Surrogate-model predictions

Compound	System	Method	Remark	0/-1 charge-state transition energy above the VBM [eV]
monoclinic HfO2	C on O's site next to interstitial Cr	estimated HSE06	shallow levels aren't counted	3.78